We used a machine-learned model to estimate what the named method would give for every value below; these are not calculations or measurements. Some random noise has been added.

ML-predicted HSE06 neutral binding energy (referenced to the two isolated neutral defects, positive if pairing is favoured) for an interstitial F atom paired with one Na atom in place of a host Ge atom at nearest-neighbour distance in SiGe: 2.30 eV.
Here the pair binding strength (energy by which the neutral pair lies below its separate neutral constituents) for an extra Ni atom between lattice sites directly beside one Mn atom in an interstitial position in Ge is given by ML-predicted HSE06 as 1.0 eV.
The ML-predicted HSE06 pair stabilization energy (energy saved by combining two neutral defects into a neutral complex) for the 1NN complex of Li at a site normally held by Ge with substitutional Be on the Si site in SiGe (F-43m) is about 1.58 eV.
The ML-predicted HSE06 functional places the association energy (energy released on pairing, with all species neutral) for a defect pair in SiGe with Fe at a site normally held by Si next to F at a site normally held by Ge at 2.13 eV.
Using ML-predicted HSE06, we find that the pair binding strength (energy by which the neutral pair lies below its separate neutral constituents) for the first-neighbour pair formed by Mg occupying one Ge site and interstitial Pt in germanium is 1.9 eV.
As for substitutional H on the Si site and the Ca-on-Si substitution on neighbouring sites in Si, the complex binding energy (sum of the two neutral formation energies minus that of the neutral pair) with ML-predicted HSE06 comes out at 3.4 eV.
Property: binding energy; system: the Cu-on-Si substitution and the vanadium-on-Si substitution in adjacent positions in the SiGe (F-43m) lattice (remark: all defects neutral); ML-predicted HSE06 value: about 1.5 eV.
If ML-predicted HSE06 is used for the 1NN complex of one Hf atom in an interstitial position with an interstitial Nb atom in Ge, the resulting binding energy (cost of moving the two defects far apart, all species neutral) is about 1.53 eV.
ML-predicted HSE06 | N at an interstitial site and an interstitial N atom side by side in germanium (remark: all defects neutral) | pairwise binding energy | 1.63 eV
The ML-predicted HSE06 prediction for the vacancy-dopant cluster binding energy (amount by which the neutral cluster lies below all its isolated neutral parts) of a monovacancy with one Sn and two B substituted in its first shell in germanium is 1.3 eV.
As for interstitial S trapped by the dopant-decorated vacancy N2V in Ge (Fd-3m), the sequential binding energy (energy with which the preformed neutral cluster holds one further neutral interstitial) with ML-predicted HSE06 comes out at about 4.1 eV.
For the pair binding energy for SiGe, ordered as zinc blende (the real alloy is random) with the Au_Ge substitutional defect sitting right next to an interstitial Pt atom (remark: all defects neutral), the ML-predicted HSE06 value is about 1.4 eV.
The short answer is that the ML-predicted HSE06 neutral-interstitial binding energy for an interstitial F atom attached to a vacancy decorated with two Sb on adjacent substitutional sites in Si is 2.3 eV.
Based on ML-predicted HSE06, the defect-defect binding energy for the F-on-Si substitution immediately neighbouring the Mn interstitial in SiGe, ordered as zinc blende (the real alloy is random) (remark: all defects neutral) is estimated at 2.08 eV.
At the ML-predicted HSE06 level, the total association energy (energy released when the vacancy and all dopants come together, all species neutral) for the dopant-decorated vacancy N2As2V in Ge is about 6.5 eV.
